Approximate values: calculated results with some random noise added.

For a system consisting of Mg on B's site next to N on B's site in h-BN (P63/mmc), the approximate hybrid DFT (HSE06) association energy for neutral pair from neutral constituents (> 0 is attractive) is about 1.83 eV.
If approximate hybrid DFT (HSE06) is used for a vacancy on the Y sublattice neighboring a H interstitial defect in bixbyite Y2O3, the resulting association energy for neutral pair from neutral constituents (> 0 is attractive) is about 4.64 eV.
Entry for In on Zn's site next to a vacancy of Zn in zinc-blende ZnSe (F-43m): approximate hybrid DFT (HSE06) association energy for neutral pair from neutral constituents (> 0 is attractive) = about 2.09 eV.
The approximate hybrid DFT (HSE06) prediction for the association energy for neutral pair from neutral constituents (> 0 is attractive) of a C atom occupying an O lattice site neighboring a Nb atom occupying a Hf lattice site in monoclinic HfO2 is about 1.8 eV.
Here the association energy for neutral pair from neutral constituents (> 0 is attractive) for a Ca atom occupying a Ga lattice site neighboring an In atom occupying a Ga lattice site in gallium nitride (GaN) is given by approximate hybrid DFT (HSE06) as 0.2 eV.
Approximate hybrid DFT (HSE06) puts the association energy for neutral pair from neutral constituents (> 0 is attractive) for W on In's site next to interstitial H in bixbyite In2O3 (Ia-3) at 0.3 eV.
For a F atom occupying an O lattice site neighboring a vacancy on the O sublattice in α-quartz SiO2 (No. 154) (remark: the host may rearrange around F_O(0)), approximate hybrid DFT (HSE06) gives the association energy for neutral pair from neutral constituents (> 0 is attractive) as about 0.36 eV.
Property: association energy for neutral pair from neutral constituents (> 0 is attractive); system: a Si atom occupying a Zr lattice site neighboring a Sr atom occupying a Zr lattice site in monoclinic ZrO2 (No. 14) (remark: the host may rearrange around Si_Zr–Sr_Zr(0); the host may rearrange around Sr_Zr(0)); approximate hybrid DFT (HSE06) value: 1.51 eV.
The association energy for neutral pair from neutral constituents (> 0 is attractive) that approximate hybrid DFT (HSE06) assigns to a vacancy on the O sublattice neighboring a vacancy on the O sublattice in α-quartz GeO2 (No. 152) is about 0.0 eV.
System: a H interstitial defect neighboring a H interstitial defect in indium phosphide (InP); functional: approximate hybrid DFT (HSE06); association energy for neutral pair from neutral constituents (> 0 is attractive): 1.70 eV.
Note on a Si atom occupying a Hf lattice site neighboring a Zr atom occupying a Hf lattice site in hafnium oxide (HfO2) (No. 29): association energy for neutral pair from neutral constituents (> 0 is attractive) with approximate hybrid DFT (HSE06) is 0.6 eV.
For Al on B's site next to Be on B's site in h-BN (P63/mmc), the association energy for neutral pair from neutral constituents (> 0 is attractive) at the approximate hybrid DFT (HSE06) level of theory is 1.6 eV.
The approximate hybrid DFT (HSE06) number for the association energy for neutral pair from neutral constituents (> 0 is attractive) of a Ca atom occupying an Y lattice site neighboring a Ca atom occupying an Y lattice site in cubic Y2O3 (No. 206) is 1.0 eV.
Method: approximate hybrid DFT (HSE06); property: association energy for neutral pair from neutral constituents (> 0 is attractive); structure: a Si atom occupying a Ga lattice site neighboring a Ti atom occupying a Ga lattice site in beta-Ga2O3; value: 0.14 eV.
Note that the approximate hybrid DFT (HSE06) association energy for neutral pair from neutral constituents (> 0 is attractive) for a F atom occupying an O lattice site neighboring a vacancy on the Ge sublattice in alpha-quartz GeO2 (No. 152) (remark: F_O–v_Ge can rearrange into a lower defect; v_Ge can rearrange into a lower defect) is about 4.84 eV.
This section concerns a Hf atom occupying a Ge lattice site neighboring a vacancy on the O sublattice in α-quartz GeO2, whose association energy for neutral pair from neutral constituents (> 0 is attractive) in approximate hybrid DFT (HSE06) is about -0.84 eV.
For a Mg atom occupying an Al lattice site neighboring a Sc atom occupying an Al lattice site in aluminum nitride (AlN), we find the approximate hybrid DFT (HSE06) association energy for neutral pair from neutral constituents (> 0 is attractive) to be -0.26 eV.
